These calculated values have been blurred a little, so none is exact.

The approximate r2SCAN number for the upper limit of the migration energy for three-dimensional diffusion of Sn hopping between interstitial positions in polar orthorhombic hafnium dioxide (neutral) is about 2.0 eV.
Approximate r2SCAN upper limit of the migration energy for three-dimensional diffusion for Sn hopping between interstitial positions in hexagonal lanthanum(III) oxide (neutral): 1.3 eV.
The entry for He hopping between interstitial positions in WC-type tantalum mononitride records the approximate r2SCAN upper limit of the migration energy for three-dimensional diffusion as about 2.7 eV.
Modelling diffusion of the La_Zr-v_Zr complex in monoclinic zirconium oxide (-5 charge state) with approximate r2SCAN, one finds that the upper bound on the migration barrier in the (1 0 0) plane is 3.2 eV.
The short answer is that the approximate r2SCAN upper limit of the migration energy for three-dimensional diffusion for As hopping between interstitial positions in tetragonal stannous oxide (-1 charge state) is about 1.56 eV.
When Ni hopping between interstitial positions in monoclinic zirconium oxide (neutral) is treated with approximate r2SCAN, the upper limit of the migration energy for three-dimensional diffusion is about 2.89 eV.
Next is F hopping between interstitial positions in GaN (gallium(III) nitride) (-1 charge state), where approximate r2SCAN puts the upper limit of the migration energy for three-dimensional diffusion at 1.8 eV.
Modelling Si hopping between interstitial positions in monoclinic zirconium oxide (+4 charge state) with approximate r2SCAN, one finds that the upper limit of the migration energy for three-dimensional diffusion is 3.50 eV.
For reference, the approximate r2SCAN upper limit of the migration energy for three-dimensional diffusion for Ta hopping between interstitial positions in rutile stannic oxide (+5 charge state) (remark: r2SCAN's barrier changed by -0.42 eV from the smaller supercell to the larger, so it may not be converged in the cell's size; The lowest form's or the saddle's largest moves, in the smaller cell and then in HSE06, add up to over 0.8 Å, so HSE06's value is less sure) is 1.80 eV.
Approximate r2SCAN | Cu hopping between interstitial positions in ordered ferroelectric Hf0.5Zr0.5O2 (+1 charge state) | upper bound on the migration barrier in the (0 1 0) plane | 1.53 eV
The table lists the approximate r2SCAN upper limit of the migration energy for three-dimensional diffusion for C hopping between interstitial positions in polar orthorhombic hafnium dioxide (-2 charge state) as about 2.28 eV.
Within approximate r2SCAN, the upper limit of the migration energy for three-dimensional diffusion for Fe migration by the interstitial mechanism in AlN (P63mc, wurtzite, charge 0, unpaired electrons: 2) (remark: 2 of the search's elastic bands or relaxations gave no result, which could hide a lower path) comes to about 2.2 eV.
This section concerns Pt hopping between interstitial positions in zircon-type hafnium orthosilicate (neutral), whose upper limit of the migration energy for three-dimensional diffusion in approximate r2SCAN is 2.4 eV.
The upper limit of the migration energy for three-dimensional diffusion obtained with approximate r2SCAN for Al hopping between interstitial positions in β-gallia (+3 charge state) is 1.0 eV.
